A fitted model's guesses for real and hypothetical materials (not simulated directly)

We ran ML-r2SCAN on CaBi2MgO5 (space group Pna21) and found that its electronic permittivity by r2SCAN is 4.78. We ran ML-r2SCAN on the (20-21) surface of CaCu6P4 (space group P-6m2) and found that its adsorption energy of N by r2SCAN is 0.37 eV. When Sr₂FeNbO₆ (space group P4/mmm) is calculated with ML-r²SCAN+U (remark: without LO-TO splitting), the top optical phonon is 815 cm-1. We ran ML-r2SCAN on TiPdAuIn (space group F4̄3m) and found that its phonon-limited resistivity at 300 K is 61 μΩ cm.